Estimates from a network trained on simulations for materials that may not exist (not simulated directly)

We ran ML-r2SCAN with hybrid band edges on an amorphous Hf0.7In0.3O1.85 gate dielectric on gallium nitride (remark: a learned potential made the glass; this method failed a lab check) and found that its electron barrier is 0.48 eV.